Crystal & Symmetry & Case & Functional & Remark & Result \\
\hline
film of ZrSi$_{2}$(010) on Cu$_{2}$CdGeTe$_{4}$(110) & - & - & ML-r2SCAN+rVV10 with HSE06 band edges & this method failed a lab check & electron barrier 0.2 eV \\
orthorhombic SrZnPbS$_{4}$ & Fdd2 & Zn$_{Pb}$ center, at the chemical potential limit most favorable to the defect & ML-r2SCAN+rVV10 with HSE06 band edges & further charges may be stable & formation energy with Fermi level in mid gap 1.3 eV \\